Machine-learning estimates, not calculations

Q: What does ML-predicted r2SCAN+rVV10 give for cubic Ir3Ge7(100) on top of rhombohedral LaCuO3(01-12)?
A: The work of separation per unit area is 3.05 J/m2.

Q: What does ML-predicted r2SCAN+rVV10 give for a film of Ru(0001) on Mg-ended MgB2(0001) (remark: this method has passed no lab check, and failed one on pairs that react)?
A: The interface separation energy is 3.56 J/m2.

Q: What does ML-predicted r2SCAN+rVV10 give for a film of Ni(001) on Li2CO3(001) (remark: this method failed a lab check: a work of adhesion's change between two substrates)?
A: The interface separation energy is 0.6 J/m2.

Task: estimate the ML-predicted r2SCAN+rVV10 result for cubic LiCl(100) on top of cubic TlBr(110).
Answer: work of separation per unit area 0.26 J/m2

Task: estimate the ML-predicted r2SCAN+rVV10 result for P63/mmc PtSn(10-10) on I4/mmm TiAl3(001).
Answer: work of separation per unit area 2.34 J/m2

Q: What does ML-predicted r2SCAN+rVV10 give for orthorhombic Nb3B4(001) on top of TiO2(100) (P42/mnm) (remark: this method failed a lab check: work of separation)?
A: The work of separation per unit area is 2.25 J/m2.

Q: What does ML-predicted r2SCAN+rVV10 give for P-421m BaTe3(101) on P-3m1 CaCd2Sb2(0001)?
A: The work of separation per unit area is 0.52 J/m2.

Q: What does ML-predicted r2SCAN+rVV10 give for Fm-3m Al(110) on P-62m CaAgP(10-10) (remark: this method failed a lab check: work of separation)?
A: The work of separation per unit area is 1.68 J/m2.